Estimates, from a fitted model

# ML-estimated high-frequency permittivity; ML-estimated temperature of fusion [kelvin]; ML-estimated Debye temperature θ_D [kelvin]; ML-estimated band-gap energy [eV]; ML-estimated formation energy [eV/atom]
NaAlS2 3.8 1300 315 4.3 -1.47
Nd2ZnO4 4.3 1900 386 4.1 -3.17
BeCr2Se4 8 1500 306 1.2 -0.79
Ga0.25In0.75N 6.4 1700 432 1.3 -0.22
Ba2Cu2Fe12O22 5.5 1600 467 1.8 -1.82
Pb1.83Mg0.74Nb1.26O6.39 5.5 1500 341 3.3 -2.25
Fe6Si3Bi2O18 4.7 1400 460 2.3 -2.05
AlGa2P3 8 1800 457 2.4 -0.61
LaSrFe5O10 5.0 1700 454 1.9 -2.25
TmBr3 3.4 1200 139 5.1 -2.16
K0.9Li0.1NiF3 2.1 1400 475 5.3 -2.63
ZnAg2SnTe4 (I-4, tetragonal) 10 980 171 0.8 -0.25
H3I11C2 4.7 360 106 2.4 0.23
HgS0.85Se0.15O4 3.3 820 245 3.9 -1.17
ErO0.94S0.06I 4.5 1700 197 4.1 -2.94
NaNi3Cl7 3.3 890 226 3.3 -1.22
Cs3P 6.6 750 108 1.1 -0.39
Sr2CrI5O17 3.9 900 251 2.8 -1.11
Yb6Pd6WO24 7.0 1800 381 1.9 -1.99
CeK4P12 7.1 1000 269 1.3 -0.59
Cl0.6Br0.4F3 2.7 210 169 3.8 -0.70
Gd2In4SiO11 3.8 2000 386 4.2 -2.67
Sr3Fe2Ge3O12 3.5 1600 480 2.6 -2.40
KV2O5 (Pmmn, orthorhombic) 4.2 1200 355 0.79 -2.49
Dy2GaSbO7 3.9 2100 495 4.8 -2.90
Ba5Au2O8 4.6 1800 264 2.4 -2.17
MgBr 4.4 950 235 3.0 -1.37
KFe(MoO4)2 3.7 1200 292 2.2 -1.98
Ca2Pt2Cl7 3.4 790 164 2.5 -1.70
SbF5 2.0 370 234 6.4 -2.26
Cs3AgCl4 2.7 750 141 4.8 -1.90
Co2TeO4 4.6 1300 372 2.9 -1.26